Compound, Symmetry, Case, Functional, Remark, Result
Co2FeIn, Fm-3m, "neutral In vacancy, In-rich", ML-DFT (r2SCAN), -, defect formation energy 1.94 eV
Pt3Ge2 (101)/Pd4Se (001) junction, -, -, ML-r2SCAN+rVV10, this method failed a lab check, work of separation W_sep 3.20 J m-2